Machine-learning estimates, not calculations

Formula	Theory	Remark	Work of separation [J/m²]
orthorhombic TiGe2(001) grown on orthorhombic YGe(010)	ML-estimated r²SCAN+rVV10	-	2.33
tetragonal CoSn2(110) grown on rhombohedral RbLuS2(10-14)	ML-estimated r²SCAN+rVV10	this method failed a lab check: work of separation	0.61
Pnma Sr2Sn(001) on Ibam SiS2(010)	ML-estimated r²SCAN+rVV10	-	0.46
fcc Cu(100) grown on trigonal Hf2N2S(0001)	ML-estimated r²SCAN+rVV10	this method failed a lab check: work of separation	1.79
L12 Ni3Si(110) grown on hexagonal Ba4Ta2O9(10-10)	ML-estimated r²SCAN+rVV10	this method failed a lab check: work of separation	0.84
cubic GaSb(100) grown on orthorhombic KAuO2(010)	ML-estimated r²SCAN+rVV10	-	0.53
α-W(110) grown on rhombohedral Al6Ge5(10-11)	ML-estimated r²SCAN+rVV10	this method failed a lab check: work of separation	3.35
trigonal PtSe2(0001) grown on antifluorite Na2O(111)	ML-estimated r²SCAN+rVV10	this method failed a lab check: work of separation	0.53
cubic TiC(100) grown on cubic Rb2O(100)	ML-estimated r²SCAN+rVV10	this method failed a lab check: work of separation	0.38
CrSi2-type TaGe2(10-11) grown on orthorhombic Cu3Sn(100)	ML-estimated r²SCAN+rVV10	-	2.18
orthorhombic Pd3S(111) grown on rhombohedral Bi2Te3(0001)	ML-estimated r²SCAN+rVV10	this method failed a lab check: work of separation	1.4
cubic V3Ge(100) grown on cubic KZnF3(100)	ML-estimated r²SCAN+rVV10	this method failed a lab check: work of separation	1.72
face-centered cubic Ac(100) grown on rhombohedral MoB2(01-12)	ML-estimated r²SCAN+rVV10	-	2.66
Pbcn W2C(111) on I4/mmm SrO2(001)	ML-estimated r²SCAN+rVV10	this method failed a lab check: work of separation	3.99
P-6m2 MoP(10-10) on P6/mmm LaZn5(11-21)	ML-estimated r²SCAN+rVV10	-	2.34
FeB-type TiB(001) grown on hexagonal Ti(0001)	ML-estimated r²SCAN+rVV10	-	5.49
R-3c Ti2O3(0001) on Pm-3m TbHg(100)	ML-estimated r²SCAN+rVV10	-	2.87
Fm-3m Ag(111) on Fm-3m GdSb(100)	ML-estimated r²SCAN+rVV10	-	1.5
CuAu-I-type MnPt(001) grown on TaN(10-10) [P-6m2]	ML-estimated r²SCAN+rVV10	-	3.54
orthorhombic FeAl6(001) grown on trigonal CaMg2Sb2(0001)	ML-estimated r²SCAN+rVV10	this method failed a lab check: work of separation	1.24
P6222 TaGe2(10-10) on R3m NiS(11-20)	ML-estimated r²SCAN+rVV10	-	2.16
interface between La(111) and HfO2(−111) (baddeleyite structure)	ML-estimated r²SCAN+rVV10	this method failed a lab check: a work of adhesion's change between two substrates	1.6
hexagonal SrPd5(10-10) grown on rhombohedral SrSn2As2(0001)	ML-estimated r²SCAN+rVV10	-	2.17
Pm-3m VIr3(110) on R-3m NaScO2(10-14)	ML-estimated r²SCAN+rVV10	this method failed a lab check: work of separation	1.13
orthorhombic RuAs2(010) grown on grossite CaAl4O7(100)	ML-estimated r²SCAN+rVV10	-	0.79
P6/mmm ThNi2(10-11) on I-42m Zr3GeO8(001)	ML-estimated r²SCAN+rVV10	this method failed a lab check: work of separation	2.5
cubic LaPt2(111) grown on CrSi2-type NbGe2(0001)	ML-estimated r²SCAN+rVV10	-	2.83
cubic KMgF3(110) grown on rhombohedral BaSiF6(11-20)	ML-estimated r²SCAN+rVV10	-	0.46
cubic TiRu(100) grown on tetragonal SrNb4O6(001)	ML-estimated r²SCAN+rVV10	-	3.56
cubic SrHg(100) grown on tetragonal TaAs(103)	ML-estimated r²SCAN+rVV10	-	1.76
face-centered cubic Ag(100) grown on rhombohedral CaCO3(10-14)	ML-estimated r²SCAN+rVV10	this method failed a lab check: work of separation	0.52
tetragonal TiAl(001) grown on rhombohedral NiS(02-21)	ML-estimated r²SCAN+rVV10	-	4.41